Learned estimates of DFT results for known or invented materials (not calculations).

Calculations on amorphous SiO2/HfO2 with an oxide layer of 50% Ac and 50% Ra with ML-DFT-r2SCAN (remark: a learned potential made the glass; this method failed a lab check; the HfO2 is largely crystalline) yield a threshold shift of -0.86 V.